Estimated by a model fitted to DFT

According to surrogate r2SCAN+rVV10, Fd-3m YPt2(111) on P4/nmm PaAs2(001) has a work of separation of 2.28 J/m².
According to surrogate r2SCAN+rVV10, a film of orthorhombic AlInN₂ (110) [wurtzite (10-10)] on tetragonal SnO₂ (110) has a work of separation of 1.43 J/m².
According to surrogate r2SCAN+rVV10, a film of rhombohedral Bi (011̄2) on cubic Fe₄N (111) has a work of separation of 2.57 J/m².
At the surrogate r2SCAN+rVV10 level, Cmcm NiB(010) on Pnma MoGe2(101) shows a work of separation of 2.84 J/m².
According to surrogate r2SCAN+rVV10, a film of tetragonal MoSi₂ (001) on orthorhombic YF₃ (010) (remark: this method failed a lab check: work of separation) has a work of separation of 0.38 J/m².
At the surrogate r2SCAN+rVV10 level, a film of cubic LaRu₂ (110) on monoclinic Cu₂SnS₃ (010) (remark: this method failed a lab check: work of separation) shows a work of separation of 2.61 J/m².
At the surrogate r2SCAN+rVV10 level, Pb (111) in contact with MgTiO₃ (0001) (remark: this method failed a lab check: a work of adhesion's change between two substrates) shows a work of separation of 0.54 J/m².
According to surrogate r2SCAN+rVV10, a film of monoclinic Ni₃Sn₄ (201̄) on rhombohedral SmSI (0001) (remark: this method failed a lab check: work of separation) has a work of separation of 0.38 J/m².
At the surrogate r2SCAN+rVV10 level, a film of rhombohedral MoB₂ (101̄4) on tetragonal Sn (100) shows a work of separation of 1.94 J/m².
According to surrogate r2SCAN+rVV10, a film of hexagonal Os (0001) on hexagonal Ta₂GaC (0001) has a work of separation of 6.14 J/m².
At the surrogate r2SCAN+rVV10 level, a film of tetragonal Ti₂N (110) on trigonal MgCl₂ (0001) (remark: this method failed a lab check: work of separation) shows a work of separation of 0.46 J/m².
At the surrogate r2SCAN+rVV10 level, P6/mmm NbB2(10-11) on P4/mmm TiAl(110) shows a work of separation of 3.39 J/m².
According to surrogate r2SCAN+rVV10, a film of monoclinic TiO (201̄) on orthorhombic FeAl₃Si₂ (001) has a work of separation of 2.21 J/m².
At the surrogate r2SCAN+rVV10 level, a film of trigonal Ni₂In₃ (101̄0) on monoclinic ZnSiO₃ (100) (remark: this method failed a lab check: work of separation) shows a work of separation of 1.69 J/m².
According to surrogate r2SCAN+rVV10, Ta (110) in contact with β-gallia-structured Ga₂O₃ (010) (remark: this method failed a lab check: a work of adhesion's change between two substrates) has a work of separation of 3.53 J/m².
According to surrogate r2SCAN+rVV10, a film of rhombohedral KErS₂ (101̄4) on orthorhombic BiInO₃ (110) has a work of separation of 0.84 J/m².
According to surrogate r2SCAN+rVV10, a film of cubic Ni₃Si (110) on cubic BN (110) (remark: this method failed a lab check: work of separation) has a work of separation of 2.66 J/m².
At the surrogate r2SCAN+rVV10 level, a film of orthorhombic Bi₂TeO₅ (100) on tetragonal Si₃Ge (110) [diamond structure (100)] shows a work of separation of 1.16 J/m².
According to surrogate r2SCAN+rVV10, a film of tetragonal NbP (103) on tetragonal Mo₅Ge₃ (100) has a work of separation of 2.22 J/m².
According to surrogate r2SCAN+rVV10, a film of cubic NdTe (100) on cubic BAs (110) (remark: this method failed a lab check: work of separation) has a work of separation of 1.1 J/m².
According to surrogate r2SCAN+rVV10, a film of rhombohedral SrSn₂As₂ (0001) on cubic ThN (111) has a work of separation of 1.32 J/m².
According to surrogate r2SCAN+rVV10, a film of cubic Mo (100) on cubic LaMg₂ (111) has a work of separation of 2.97 J/m².
According to surrogate r2SCAN+rVV10, a film of monoclinic TaAs₂ (201̄) on hexagonal NbN (101̄1) has a work of separation of 3.36 J/m².
At the surrogate r2SCAN+rVV10 level, a film of hexagonal ZrTe (112̄0) on orthorhombic InS (010) (remark: this method failed a lab check: work of separation) shows a work of separation of 1.44 J/m².
At the surrogate r2SCAN+rVV10 level, Pm-3m SrTl(110) on Fm-3m Cu(100) shows a work of separation of 2.02 J/m².
According to surrogate r2SCAN+rVV10, a film of cubic ThRh₃ (100) on cubic Ac (111) has a work of separation of 4.21 J/m².
According to surrogate r2SCAN+rVV10, a film of tetragonal Gd₂BiO₂ (001) on cubic Ta₃Al₂C (110) has a work of separation of 2.41 J/m².
At the surrogate r2SCAN+rVV10 level, a film of tetragonal Hf₂Si (101) on hexagonal SrAs (101̄0) (remark: this method failed a lab check: work of separation) shows a work of separation of 2.05 J/m².
At the surrogate r2SCAN+rVV10 level, P-3m1 SiTe2(10-10) on I-42d CuBS2(101) (remark: this method failed a lab check: work of separation) shows a work of separation of 0.6 J/m².
At the surrogate r2SCAN+rVV10 level, Fm-3m Xe(100) on F-43m InAs(100) shows a work of separation of 0.18 J/m².
At the surrogate r2SCAN+rVV10 level, a film of cubic TiC (100) on hexagonal Cd (101̄0) shows a work of separation of 1.5 J/m².
At the surrogate r2SCAN+rVV10 level, a film of hexagonal Ni₃N (112̄1) on tetragonal LaCuOSe (101) (remark: this method failed a lab check: work of separation) shows a work of separation of 1.58 J/m².